These calculated values have been blurred a little, so none is exact

- rutile SnO2, diffusing Au interstitials [+3]: approximate r2SCAN diffusion barrier (along [0 0 1]) 1.1 eV
- θ-Al2O3, In interstitial in charge state +1: approximate r2SCAN migration barrier (along [0 1 0]) 0.84 eV
- Si, Br atom at an interstitial site with charge +1, diamond-cubic: approximate r2SCAN (remark: The program warned of excitonic_instability at the lowest form or on the highest hop, so an electronic state may not be the lowest; At the highest saddle the closed shell isn't the lowest electronic state; If the spin changes on the way, to 2 unpaired electrons, the barrier in r2SCAN in the smaller cell could be as low as 1.60 eV) activation energy for migration (in all three dimensions) 1.58 eV
- BeO, vacancy-mediated Sc_Be (V_Be partner) in charge state -1, wurtzite: approximate r2SCAN rate-limiting migration barrier (within the (0 0 1) plane) 2.64 eV
- SiGe in F-43m, migration of interstitial Br, ordered zinc-blende, charge +1: approximate r2SCAN (remark: At the highest saddle the closed shell isn't the lowest electronic state) migration energy (in all three dimensions) 2.09 eV
- Mo, Zn_Mo-V_Mo pair, bcc: approximate r2SCAN migration energy (in all three dimensions) 2.26 eV
- diamond, Sn(i) with charge 0, unpaired electrons: 2: approximate HSE06 (remark: If the spin changes on the way, to 0 unpaired electrons, the barrier in r2SCAN could be as low as 5.76 eV; If the spin changes on the way, to 0 unpaired electrons, the barrier in HSE06 could be as low as 5.79 eV; In r2SCAN, in the smaller cell, this record's own spin lies at only 5.92 eV at the highest saddle of the path with 0 unpaired electrons) kinetic barrier to long-range diffusion (in all three dimensions) 6.66 eV
- ZnSe in F-43m, S_Se–V_Se complex with charge +2, zinc-blende: approximate r2SCAN kinetic barrier to long-range diffusion (in all three dimensions) 2.14 eV
- HfSiO4 in I41/amd, Pt_i^+2, zircon-type: approximate HSE06 rate-limiting migration barrier (along [0 0 1]) 1.52 eV
- quartz-type GeO2, diffusing Br interstitials in charge state -1: approximate r2SCAN migration barrier (along [0 0 1]) 0.15 eV
- TiO2 in P42/mnm, Y migration by the vacancy mechanism, rutile, on Ti's site, paired with a vacancy of Ti, charge -5: approximate r2SCAN (remark: The guest and the vacancy have formal charges of one sign, so they may repel, and be kept together only by the definition) migration energy (along [0 0 1]) 2.57 eV
- SiC in F-43m, B_Si–V_Si complex [0], 3C, unpaired electrons: 1: approximate HSE06 energy barrier for diffusion (excluding formation) (in all three dimensions) 7.37 eV
- WSe2 in P63/mmc, interstitially diffusing Cr [+1], bulk 2H, unpaired electrons: 5: approximate r2SCAN migration energy (within the (0 0 1) plane) 0.36 eV
- ZnTe in F-43m, migration of interstitial Mo, zinc-blende, charge 0: approximate HSE06 (remark: The search reached its limit of time before it had tried every likely hop, so a lower path is likelier than usual; At the highest saddle the closed shell isn't the lowest electronic state; If the spin changes on the way, to 4 unpaired electrons, the barrier in r2SCAN could be as low as 0.58 eV; If the spin changes on the way, to 4 unpaired electrons, the barrier in HSE06 could be as low as 0.59 eV; If the spin changes on the way, to 2 unpaired electrons, the barrier in r2SCAN in the smaller cell could be as low as 1.16 eV) migration enthalpy (in all three dimensions) 1.95 eV
- In2O3, W_int^+4, bixbyite: approximate r2SCAN (remark: In r2SCAN a form with the displaced host atom further from the guest, or the host further rearranged, lies up to 1.2 eV below the lowest compact form; If the spin changes on the way, to 2 unpaired electrons, the barrier in r2SCAN could be as low as 1.58 eV; If the spin changes on the way, to 2 unpaired electrons, the barrier in HSE06 could be as low as 1.50 eV) rate-limiting migration barrier (in all three dimensions) 1.34 eV
- SrTiO3 in I4/mcm, migration of interstitial In, tetragonal, charge +3: approximate HSE06 energy barrier for diffusion (excluding formation) (in all three dimensions) 1.21 eV
- hcp Ru in P63/mmc, no. 194, vanadium–vacancy pair moving on the Ru sublattice: approximate r2SCAN 3D migration barrier 1.8 eV
- AlN in P63mc, diffusing P interstitials, q = -1, wurtzite: approximate HSE06 activation energy for migration (in all three dimensions) 1.26 eV
- β-Si3N4, interstitially diffusing As, q = -1: approximate r2SCAN kinetic barrier to long-range diffusion (along [0 0 1]) 0.41 eV
- SiO2 in P3221, He interstitial with charge 0, α-quartz: approximate r2SCAN diffusion barrier (along [0 0 1]) 0.44 eV
- CaF2, +4 state of mobile interstitial Si, fluorite-type: approximate r2SCAN (remark: 8 of the search's elastic bands or relaxations gave no result, which could hide a lower path; r2SCAN's barrier changed by -0.53 eV from the smaller supercell to the larger, so it may not be converged in the cell's size; Not every hop of the path was converged in the final supercell; The lowest form's or the saddle's largest moves, in the smaller cell and then in HSE06, add up to over 0.8 Å, so HSE06's value is less sure) migration barrier (in all three dimensions) 2.12 eV
- GaAs in F-43m, Cr migration by the interstitial mechanism, zinc-blende, charge +1, unpaired electrons: 5: approximate HSE06 migration energy (in all three dimensions) 0.64 eV
- MgO, diffusing Al interstitials in the +1 charge state, rock-salt: approximate r2SCAN energy barrier for diffusion (excluding formation) (in all three dimensions) 1.76 eV
- BN in P63/mmc, Al migration by the interstitial mechanism, hexagonal, charge +3: approximate HSE06 migration barrier (within the (0 0 1) plane) 0.32 eV